# Machine-learning estimates for known or invented materials

ML-r2SCAN with HSE06 band edges gives the interface between MoIr and SiGe(110) (remark: this method failed a lab check) an electron Schottky barrier of 0.72 eV. ML-r2SCAN with HSE06 band edges predicts that the interface between ScGa and AlGaSb$_{2}$(001) (remark: this method failed a lab check) has an electron Schottky barrier of 0.36 eV. ML-r2SCAN with HSE06 band edges gives the interface between YB$_{2}$ and AlN(10$\bar{1}$0) (remark: this method failed a lab check) an electron Schottky barrier of 2.62 eV. ML-r2SCAN with HSE06 band edges gives the interface between V and AlGaN$_{2}$(000$\bar{1}$) (remark: this method failed a lab check) an electron Schottky barrier of 1.44 eV.